Machine-learning estimates, not calculations

| Compound | Method | Remark | W_sep [J/m^2] |
|---|---|---|---|
| cubic BaF₂(111) on tetragonal CdSnAs₂(110) | surrogate r2SCAN+rVV10 | - | 0.3 |
| P63/mcm Y5Ge3(10-10) on P63mc KSnAs(10-10) | surrogate r2SCAN+rVV10 | this method failed a lab check: work of separation | 1.6 |
| Pm-3m Cu3Au(111) on P21/m HfS3(001) | surrogate r2SCAN+rVV10 | this method failed a lab check: work of separation | 0.7 |
| Pm-3m NbIr3(100) on P63/mcm Sc5Si3(10-10) | surrogate r2SCAN+rVV10 | - | 5.2 |
| bcc Na(111) on WC-type ZrTe(101̄1) | surrogate r2SCAN+rVV10 | - | 0.8 |
| tetragonal Sr₂TiO₄(001) on orthorhombic As₂O₅(100) | surrogate r2SCAN+rVV10 | - | 1.5 |
| I4/mmm TiGa3(001) on P21/m PbTi3O7(100) | surrogate r2SCAN+rVV10 | this method failed a lab check: work of separation | 1.5 |
| Fm-3m KF(100) on P21 HfZrO4(001) [ferroelectric hafnia (100)] | surrogate r2SCAN+rVV10 | - | 0.9 |